Ba26ScO26N [I4mm] by ML-r2SCANh → predicted band gap 1.96 eV
Mg3TaTi3Ga3Co11Rh3 [Pm] by ML-DFT-r2SCAN → predicted band gap 0.00 eV
K5AgI4 [P4_2/n] by ML-r2SCAN+rVV10 → predicted band gap 2.39 eV
Tm6Fe3Ni3Bi [P1] by ML-DFT-r2SCAN (remark: 4f levels left out) → predicted band gap 0.00 eV
LaSc2S4 [Cmcm] by ML-DFT-r2SCAN → predicted band gap 0.00 eV
Ta2NiAl3 [R-3m] by ML-DFT-r2SCAN → predicted band gap 0.00 eV
Ho2Al3 [Fdd2] by ML-DFT-r2SCAN (remark: 4f levels left out) → predicted band gap 0.00 eV
AlZnCrRh [Fm-3m] by ML-DFT-r2SCAN → predicted band gap 0.00 eV
La5Ni2Ag5 [C2/m] by ML-DFT-r2SCAN → predicted band gap 0.00 eV
Sc2Ni3Si [P-6m2] by ML-DFT-r2SCAN → predicted band gap 0.00 eV
CsK2AlF6 [P2_1/c] by ML-DFT-r2SCAN → predicted band gap 7.44 eV
Pb7H7BrO4 [P-1] by ML-r2SCAN+rVV10 → predicted band gap 2.27 eV